Estimates for ideal, clean interfaces

Pnma Ca2Ge(100) on Pbcn AlTaO4(010)
functional: surrogate r²SCAN+rVV10
ideal work of separation (W_sep): 1.4 J m⁻²